# Learned estimates of DFT results for known or invented materials (not simulated directly)

Calculations on a (112)-oriented surface of rhombohedral K3Sc3ZrS8 [R-3m, No. 166] (from the bulk band edges) with ML-r2SCAN yield an ionization potential (IP) of 5.2 eV. With ML-r2SCAN, we obtain for a (100)-oriented surface of orthorhombic CdLa2O4 [Pnma, No. 62] (from the bulk band edges) an ionization potential (IP) of 4.9 eV. With ML-r²SCAN+rVV10, we obtain for a (01-12)-oriented surface of trigonal RaZn3O4 [P3121, No. 152] (from the bulk band edges) an ionization potential (IP) of 5.1 eV. With ML-HSE06, we obtain for a (11-20)-oriented surface of trigonal Li11Gd3Mg2As6P2 [P-3m1, No. 164] (from the bulk band edges) an ionization potential (IP) of 3.9 eV.